## GdY3Sc4Fe8O24 (R3)
ML-r²SCAN+U and HSE06 results
static dielectric constant: 26.9

## rhombohedral Zn4Ga3Sc5O16 (#155)
ML-DFT-HSE06 results
static dielectric constant: 14.2

## tetragonal Tl2BaTa2O7 (#139)
ML-DFT-r2SCAN results
static dielectric constant: 68

## monoclinic Sr2YWO6 (#12)
ML-r²SCAN+U and HSE06 results
static dielectric constant: 26.6

## Rb2CeUN4 (P2/m)
ML-DFT-r2SCAN results
static dielectric constant: 29.2

## orthorhombic Ca5V3Si3O16 (#41)
ML-r²SCAN, with HSE06's ε∞ results
static dielectric constant: 16.3

## Fe2MoPO7 (Cc)
ML-r²SCAN+U, with HSE06's ε∞ results
static dielectric constant: 12.8

## Sr3MgHg4S8 (P21/c)
ML-DFT-r2SCAN results
static dielectric constant: 17.2

## monoclinic SrSe2 (#15)
ML-r²SCAN and r²SCAN+rVV10 results
static dielectric constant: 11.9

## triclinic La2TiO5 (#2)
ML-DFT-r2SCAN results
static dielectric constant: 18.0

## rhombohedral Zn2Al2O5 (#166)
ML-DFT-r2SCAN results
static dielectric constant: 10.3

## tetragonal CdZn3Se4 (#115)
ML-r²SCAN and r²SCAN+rVV10 results
static dielectric constant: 9.6

## orthorhombic CaLaAlGeO6 (#31)
ML-r²SCAN+U and HSE06 results
static dielectric constant: 20.5

## monoclinic Sr4Al7CrO16 (#6)
ML-r²SCAN+U, with HSE06's ε∞ results
static dielectric constant: 9.7

## triclinic CdFe(SiO3)2 (#2)
ML-r²SCAN+U and HSE06 results
static dielectric constant: 8.0

## tetragonal LiVWO6 (#113)
ML-DFT-r2SCAN results
static dielectric constant: 76

## monoclinic Rb4AsBr3 (#4)
ML-r²SCAN and r²SCAN+rVV10 results
static dielectric constant: 6.42

## CdIn2SiAs4 (I-42m)
ML-DFT-r2SCAN results
static dielectric constant: 15.0

## trigonal BaMg2Cl6 (#162)
ML-DFT-r2SCAN results
static dielectric constant: 6.7

## tetragonal Mg2HgCdS4 (#121)
ML-DFT-r2SCAN results
static dielectric constant: 9.2

## tetragonal Ga2SiSe (#122)
ML-DFT-r2SCAN results
static dielectric constant: 14.3

## RbAl2TaO6 (I41/a)
ML-DFT-HSE06 results
static dielectric constant: 7.7

## orthorhombic SrTmInO4 (#26)
ML-DFT-HSE06 results
static dielectric constant: 15.9

## monoclinic Li2SO4·H2O (#4)
ML-DFT-r2SCAN results
static dielectric constant: 4.88